Approximate values: calculated results with some random noise added.

The binding energy (positive if they attract) (between neutral defects) for the F(O)-Li(Zn) associate in B4 zinc oxide (remark: a level of Li_Zn(0) may be missing; Li_Zn probably holds its hole too weakly here), according to approximate DFT-HSE06, is 3.29 eV.
Density functional theory with approximate DFT-HSE06 puts the binding energy (positive if they attract) (between neutral defects) for the B(Mg)-v(O) associate in magnesium oxide (Fm-3m, No. 225) (remark: B_Mg–v_O can rearrange into a lower defect) at 0.7 eV.
Within the approximate DFT-HSE06 approximation, the binding energy (positive if they attract) (between neutral defects) for the Nb(W)-P(Se) associate in 2H-tungsten diselenide takes the value -0.13 eV.
The entry for the Al(In)-Ge(In) associate in bixbyite indium(III) oxide (Ia-3, No. 206) records the approximate DFT-HSE06 binding energy (positive if they attract) (between neutral defects) as 0.0 eV.
[approximate DFT-HSE06] The binding energy (positive if they attract) (between neutral defects) for the Cl(O)-Mg(Zn) associate in zincite (zinc oxide) is 0.5 eV.
Entry for the B(C)-Mg(Si) associate in 4H-silicon carbide (remark: B_C–Mg_Si can rearrange into a lower defect): approximate DFT-HSE06 binding energy (positive if they attract) (between neutral defects) = about 1.14 eV.
In the approximate DFT-HSE06 description of the v(O)-H(i) associate in monoclinic zirconium dioxide (P21/c, No. 14) (remark: the atom fills the vacancy), the binding energy (positive if they attract) (between neutral defects) is 2.49 eV.
Entry for the Y(Al)-Zn(Al) associate in alpha-aluminum oxide (R-3c, No. 167): approximate DFT-HSE06 binding energy (positive if they attract) (between neutral defects) = about -0.07 eV.
System: the Si(As)-Te(As) associate in zinc blende gallium arsenide; functional: approximate DFT-HSE06; binding energy (positive if they attract) (between neutral defects): about 1.3 eV.
Here the binding energy (positive if they attract) (between neutral defects) for the Al(Ge)-Hf(Ge) associate in hexagonal germania is given by approximate DFT-HSE06 as about 0.3 eV.
For the binding energy (positive if they attract) (between neutral defects) of the F(O)-v(Sn) associate in tetragonal tin monoxide, approximate DFT-HSE06 yields 0.8 eV.
The binding energy (positive if they attract) (between neutral defects) for the B(Ga)-C(Ga) associate in wurtzite gallium nitride (P63mc, No. 186), according to approximate DFT-HSE06, is 0.66 eV.
Our approximate DFT-HSE06 estimate of the binding energy (positive if they attract) (between neutral defects) for the v(Y)-H(i) associate in cubic yttria is about 4.8 eV.
